None of the values below was calculated or measured; each is a machine-learned estimate of what the named method would yield. Some random noise has been added.

The table lists the surrogate r²SCAN bulk-to-interface segregation energy for a single Fe interstitial at the buried interface of NbN (rock salt)-covered Ge(110) (remark: an idealized interface) as -3.0 eV.
Here the segregation energy per atom (most stable interface position minus a position inside the semiconductor) for the Pd (fcc)/SiGe(110) heterointerface hosting an interstitial Co atom (remark: an idealized interface) is given by surrogate r²SCAN as -2.52 eV.
For the pair binding energy for neutral defects (energy released on pairing) of a Nb–Nb defect pair (Nb_i–Nb_i) in rutile tin dioxide (No. 136), surrogate HSE06 yields -0.11 eV.
The surrogate r2SCAN+rVV10 data give the relaxed film-substrate work of separation for ζ-Fe2N-type Mo2C(111) coated with RuAl(110), with a sheet density of 4.1e14 F atoms per cm² at the boundary (remark: this method has passed no lab check, and failed one on pairs that react) as 1.9 J/m².
This section concerns an interstitial Nb atom held at a complex of one vacancy and one Ga on adjoining lattice sites in silicon-I (remark: all defects neutral), whose binding energy of the added interstitial in surrogate HSE06 is 2.8 eV.
System: the V3Ge/Si(100) heterointerface hosting the H_i defect (remark: an idealized interface); functional: surrogate r²SCAN; interface segregation energy: -0.90 eV.
For the segregation energy (energy change on moving the dopant from inside the semiconductor to its most stable interface site) for a single Zr interstitial placed at the Yb3Ge5-on-Si(111) interface (remark: an idealized interface), the surrogate r²SCAN value is about -0.7 eV.
